Estimated by a model fitted to DFT

Compound  Method  Remark  Result
YPt₂(110) [Fd-3m]/magnesium silicide (110) [Fm-3m] interface  estimated r²SCAN+rVV10  this method failed a lab check: work of separation  interface separation energy 2.65 J/m^2
Pm-3m FeRh(100) on Pm-3m BaSnO3(100)  estimated r²SCAN+rVV10  this method failed a lab check: work of separation  interface separation energy 3.27 J/m^2
gallium(010) on Al-ended Ti₂AlN(0001)  estimated r²SCAN+rVV10  this method has passed no lab check, and failed one on pairs that react  work of interfacial separation per unit area 1.96 J/m^2
Fm-3m TiN(100) on Pm-3m TiRu(111)  estimated r²SCAN+rVV10  -  interface separation energy 2.62 J/m^2
tantalum arsenide (103) [I4₁md]/KLaTe₂(10-14) [R-3m] interface  estimated r²SCAN+rVV10  this method failed a lab check: work of separation  interface separation energy 0.5 J/m^2
tungsten diselenide (0001) [P6₃/mmc]/cadmium oxide (100) [Fm-3m] interface  estimated r²SCAN+rVV10  -  interface separation energy 0.49 J/m^2
C2/m Pt3Si(110) on Cmcm BaPdS2(110)  estimated r²SCAN+rVV10  this method failed a lab check: work of separation  interface separation energy 1.2 J/m^2
carbon(0001) [P6₃/mmc]/BaAu₂P₄(001) [Fddd] interface  estimated r²SCAN+rVV10  this method failed a lab check: work of separation  interface separation energy 0.31 J/m^2